Calculated results with some random noise added

Task: estimate the approximate HSE result for La on Hf's site next to Lu on Hf's site in monoclinic HfO2 [P21/c] (remark: the host may rearrange around La_Hf–Lu_Hf(+2); the host may rearrange around La_Hf(+2)).
Answer: binding energy for Fermi level at the host's own trapped hole's level (isolated defects minus complex) 0.97 eV

Task: estimate the approximate HSE result for H migration by the interstitial mechanism in Si3N4 [P63/m] (β-phase, charge +1).
Answer: migration barrier Em in the [0 0 1] direction 1.11 eV

Q: What does approximate HSE give for N on O's site next to Si on Ga's site in beta-Ga2O3 [C2/m]?
A: The binding energy for N_O (q = 0) + Si_Ga (q = +1) → (N_O–Si_Ga) (q = +1) (isolated defects minus complex) is 0.13 eV.

Q: What does approximate HSE give for diffusion of interstitial As in MoS2 [P6_3/mmc] (bulk 2H, charge state 0, unpaired electrons: 1) (remark: r2SCAN's barrier changed by -0.16 eV from the smaller supercell to the larger, so it may not be converged in the cell's size; By r2SCAN's final energies the form with 3 unpaired electrons is 0.04 eV lower, but its own barrier failed a test)?
A: The migration energy in the (0 0 1) plane is 0.39 eV.